{"compound": "Hg0.3125Cd0.6875S/InAs0.3125P0.6875 heterojunction grown on GaSb(110)", "method": "ML-HSE06 with spin–orbit coupling", "remark": "this method failed a lab check", "band offset CBM(InAs0.3125P0.6875) − CBM(Hg0.3125Cd0.6875S) [eV]": 0.18}
{"compound": "In0.25Ga0.75Sb/Al0.25Ga0.75Sb heterojunction grown on InP(110)", "method": "ML-HSE06 with spin–orbit coupling", "remark": "this method failed a lab check", "band offset CBM(Al0.25Ga0.75Sb) − CBM(In0.25Ga0.75Sb) [eV]": 0.20}
{"compound": "MgS0.0625Se0.9375/In0.75Al0.25P heterojunction grown on InP(110)", "method": "ML-HSE06 with spin–orbit coupling", "remark": "this method failed a lab check", "band offset CBM(In0.75Al0.25P) − CBM(MgS0.0625Se0.9375) [eV]": -0.49}
{"compound": "ZnSe0.8125Te0.1875/AlAs0.625P0.375 heterojunction grown on Ge(001)", "method": "ML-HSE06 with spin–orbit coupling", "remark": "this method failed a lab check", "band offset CBM(AlAs0.625P0.375) − CBM(ZnSe0.8125Te0.1875) [eV]": -0.12}